Estimates, from a fitted model

Columns: ML-estimated direct gap [electron volts]; ML-estimated thermal conductivity k [W/(m K)]; ML-estimated hardness [GPa]
ErGaTe3 = 1.1 1.01 2.08
hexagonal CoNaTe [No. 194] = 0.65 2.09 2.06
Eu3Ag2Sn1.25Ge0.75Se8 = 1.8 0.62 1.87
trigonal ClEu2H3 [No. 164] = 2.0 3.51 2.75
GdN2Ge2 = 2.0 8.1 7.5
Ga1.87Fe0.13O3 = 4.2 7.7 11.6
MnCrW2O8 = 2.1 3.44 8.7
BaCsPS4 = 3.9 0.83 1.37
Lu3TiSe6 = 0.75 1.06 3.47
SSb = 1.2 1.44 1.00
As2Mg = 1.8 3.98 3.43
K2PtSe2 = 2.4 1.57 1.41
AgCe2S5Sb = 1.5 0.78 2.20
Al4C4Ge = 2.9 11.4 9.7
tetragonal Ag2BeS4Si [No. 82] = 3.7 0.81 3.23
KLiPr2S4 = 3.3 1.77 2.37
AgIn0.99Sn0.01O2 = 3.0 6.7 4.42
Fe2Se3 = 0.79 3.04 1.77
Ag2Te0.3S0.7 = 0.9 0.239 0.402
LaNdO3 = 5.9 2.18 6.0
LiSe = 1.9 1.60 1.14
Sb2Se0.05S2.95 = 1.7 1.08 0.88
GeS0.8Se0.2 = 1.5 1.43 1.49
AsGa0.36In0.64 = 0.8 8.1 4.53
Ag8Cs12S12Zr = 2.9 0.376 0.93
trigonal RbScSe2 [No. 156] = 3.0 2.06 1.89
orthorhombic gallium(I) fluoride [No. 63] = 3.1 8.0 1.72
Cu1.98Ag0.02ZnSiSe4 = 2.3 1.69 3.11
La0.04O11Tb1.96Te4 = 4.3 1.32 3.94
AlSb0.94As0.06 = 1.8 23.9 4.05
BeGa3NaSb4 = 0.79 2.47 3.37
aluminium monoselenide = 3.0 14.3 1.82